| Crystal | Space group | System | Theory | Remark | IP [eV] |
|---|---|---|---|---|---|
| AsBeCaF | P4/nmm, tetragonal | (103) surface plane | ML-r2SCAN | - | 3.99 |
| Cl₄MgPd | P2/m, monoclinic | (001) surface plane | ML-r2SCAN+U | - | 7.23 |
| F₇HfRb₃ | Cm, monoclinic | (100) surface plane | ML-r2SCAN | - | 6.71 |
| AlLiMo₂N₄ | P3̄m1, trigonal | (0001) surface plane | ML-r2SCAN | - | 1.74 |
| O₁₂P₄Tl₂Yb | I4̄, tetragonal | (310) surface plane | ML-r2SCAN | - | 3.49 |
| Al₄GeS₄ | P6₃/mcm, hexagonal | (101̄2) surface plane | ML-r2SCAN | - | 5.32 |
| INbS₃ | C2/c, monoclinic | (010) surface plane | ML-r2SCAN+rVV10 | - | 5.47 |
| H₂InK₃O₁₂Se₃ | P2₁, monoclinic | (102̄) surface plane | ML-r2SCAN | - | 6.40 |
| Cu₃O₁₉Ta₇ | P6₃/mcm, hexagonal | (0001) surface plane | ML-r2SCAN+U | - | 6.56 |
| magnesium germanium diphosphide | Pna2₁, orthorhombic | (010) surface plane | ML-r2SCAN | - | 5.60 |
| F₆MoO | Cm, monoclinic | (010) surface plane | ML-r2SCAN+U+rVV10 | - | 9.35 |
| Ba₅Co₄O₂₁Y₈ | I4/m, tetragonal | (130) surface plane | ML-r2SCAN+rVV10 | - | 3.12 |
| Ho3Au3Sn4 | I-43d | (110) surface | ML-r2SCAN+rVV10 | 4f levels left out | 4.47 |
| Ag₉Cu₃Na₄O₈ | P3̄m1, trigonal | (0001) surface plane | ML-r2SCAN+rVV10 | - | 4.73 |
| Er₂I₂Sn | P3̄m1, trigonal | (0001) surface plane | ML-r2SCAN+rVV10 | 4f levels left out | 4.16 |
| S₅Sc₃Tl | P2₁/m, monoclinic | (102̄) surface plane | ML-r2SCAN | - | 5.64 |